Approximate values: calculated results with some random noise added.

With exchange and correlation described by approximate r2SCAN with HSE06 band edges, the hole barrier for GaP(001) with a LaSi₂ overlayer (remark: this method failed a lab check: a barrier's change between two contacts on one III–V crystal; this method failed a lab check: a barrier's change between two nitrides or other such compounds on Si or Ge) is 0.3 eV.
The approximate PBE0 prediction for the transition level above valence band (0/-1) of a tantalum–magnesium defect pair (Ta_Hf–Mg_Hf) in ordered Hf₀.₅Zr₀.₅O₂ (Pc, long-range-ordered alloy) is about 1.6 eV.
In this work, the valence offset (film less substrate) for Fd-3m La2Hf2O7(110) on F-43m ScNiSb(110) at the approximate r2SCAN+rVV10 with HSE06 band edges level is -3.8 eV.
System: a bilayer with PtTe₂ on top of GaS (remark: this method failed a lab check: barrier for holes); functional: approximate r2SCAN+rVV10 with HSE06 band edges; hole barrier from the lower sheet into the upper: -2.1 eV.
